Rough figures, taken from calculations and perturbed at random.

Entry for potassium in ruthenium at 400 K: approximate r2SCAN meta-GGA free energy of segregation to grain boundaries = about -1.28 eV.
For tantalum in rhodium at 550 K, approximate r2SCAN meta-GGA gives the free energy of segregation to grain boundaries as about -0.05 eV.
The free energy of segregation to grain boundaries that approximate r2SCAN meta-GGA assigns to tantalum in hexagonal close-packed cobalt at 800 K is -0.49 eV.
As for copper in ruthenium at 700 K, the free energy of segregation to grain boundaries with approximate r2SCAN meta-GGA comes out at -0.31 eV.
In this work, the free energy of segregation to grain boundaries for boron in ruthenium at 750 K at the approximate r2SCAN meta-GGA level is -1.6 eV.
